These calculated values have been blurred a little, so none is exact

Compound  Space group  Case  Functional  Remark  Result
molybdenite (MoS2)  P63/mmc, no. 194  tungsten-hydrogen pair (W_Mo–H_i)  approximate hybrid DFT (HSE06)  -  binding energy (positive if they attract) (W_Mo(0) + H_i(+1) → W_Mo–H_i(+1)) 0.45 eV
wurtzite AlN  -  carbon-lithium pair (C_N–Li_Al)  approximate hybrid DFT (HSE06)  C_N–Li_Al can rearrange into a lower defect  binding energy (positive if they attract) (C_N(0) + Li_Al(-1) → C_N–Li_Al(-1)) 1.39 eV
hexagonal GaN  -  calcium-lithium pair (Ca_Ga–Li_Ga)  approximate hybrid DFT (HSE06)  the host may rearrange around Ca_Ga–Li_Ga(0)  binding energy (positive if they attract) (Ca_Ga(0) + Li_Ga(0) → Ca_Ga–Li_Ga(0)) 1.53 eV
alpha-quartz SiO2  -  carbon-sulfur pair (C_O–S_O)  approximate hybrid DFT (HSE06)  -  binding energy (positive if they attract) (C_O(+1) + S_O(0) → C_O–S_O(+1)) 2.52 eV
diamond cubic Si  -  complex of a substitutional gold dopant and vanadium in an interstitial position  approximate hybrid DFT (HSE06)  -  binding energy (positive if they attract) (Au_Si(-1) + vanadium_i(+1) → Au_Si–vanadium_i(0)) 1.83 eV
fluorite CaF2  -  hydrogen-hydrogen pair (H_i–H_i)  approximate hybrid DFT (HSE06)  -  binding energy (positive if they attract) (Fermi level at the conduction band's bottom) 0 eV
α-Al2O3  R-3c  Si on Al's site next to Si on Al's site  approximate hybrid DFT (HSE06)  -  binding energy (positive if they attract) (Si_Al(+1) + Si_Al(+1) → Si_Al–Si_Al(+2)) -0.63 eV
C  Fd-3m, no. 227  tin-hydrogen pair (Sn_C–H_i)  approximate hybrid DFT (HSE06)  -  binding energy (positive if they attract) (Sn_C(0) + H_i(-1) → Sn_C–H_i(-1)) 0.43 eV
monoclinic ZrO2  -  nitrogen-nitrogen pair (N_O–N_O)  approximate hybrid DFT (HSE06)  -  binding energy (positive if they attract) (N_O(+1) + N_O(+1) → N_O–N_O(+2)) 3.73 eV
4H-SiC  P63mc, no. 186  fluorine-titanium pair (F_C–Ti_Si)  approximate hybrid DFT (HSE06)  -  binding energy (positive if they attract) (Fermi level at mid-gap) 0.63 eV
zinc-blende GaAs  -  oxygen-vacancy pair (O_As–Vac_Ga)  approximate hybrid DFT (HSE06)  v_Ga can rearrange into a lower defect  binding energy (positive if they attract) (between neutral defects) 1.98 eV
hafnium zirconium oxide (HfZrO4)  Pc, no. 7  yttrium-vacancy pair (Y_Hf–Vac_O), chemically ordered alloy  approximate hybrid DFT (HSE06)  -  binding energy (positive if they attract) (Y_Hf(-1) + v_O(0) → Y_Hf–v_O(-1)) 0.16 eV
bixbyite In2O3  Ia-3, no. 206  germanium-silicon pair (Ge_In–Si_In)  approximate hybrid DFT (HSE06)  -  binding energy (positive if they attract) (between neutral defects) 0.19 eV
hafnon (HfSiO4)  -  fluorine-vacancy pair (F_O–Vac_Hf)  approximate hybrid DFT (HSE06)  F_O–v_Hf(-5) has rearranged away from the named sites; the host may rearrange around F_O–v_Hf(-5); F_O–v_Hf(-5) may not be converged; the host may rearrange around F_O(-1); v_Hf(-4) may not be converged  binding energy (positive if they attract) (F_O(-1) + v_Hf(-4) → F_O–v_Hf(-5)) -0.01 eV
beta-Ga2O3  C2/m, no. 12  chlorine-hydrogen pair (Cl_O–H_i)  approximate hybrid DFT (HSE06)  -  binding energy (positive if they attract) (Fermi level at mid-gap) -0.54 eV
cubic Y2O3  Ia-3, no. 206  aluminum-vacancy pair (Al_Y–Vac_Y)  approximate hybrid DFT (HSE06)  the host may rearrange around Al_Y–v_Y(0)  binding energy (positive if they attract) (between neutral defects) 0.86 eV
monoclinic HfO2  P21/c  S on O's site next to interstitial F  approximate hybrid DFT (HSE06)  S_O–F_i can rearrange into a lower defect; the host may rearrange around F_i(0); F_i can rearrange into a lower defect  binding energy (positive if they attract) (S_O(+2) + F_i(0) → S_O–F_i(+2)) 2.43 eV
diamond-cubic Ge  Fd-3m, no. 227  sulfur-antimony pair (S_Ge–Sb_Ge)  approximate hybrid DFT (HSE06)  -  binding energy (positive if they attract) (between neutral defects) 0.92 eV
rhombohedral AlLaO3  R-3c, no. 167  hafnium-strontium pair (Hf_Al–Sr_La)  approximate hybrid DFT (HSE06)  -  binding energy (positive if they attract) (Hf_Al(+1) + Sr_La(+1) → Hf_Al–Sr_La(+2)) -0.11 eV